Estimated by a model fitted to DFT

With ML-estimated HSE06, we obtain for interstitial Co next to interstitial Li in diamond cubic Si (Fd-3m) (remark: shallow levels aren't counted) a transition level above valence band (+2/+1) of 0.68 eV.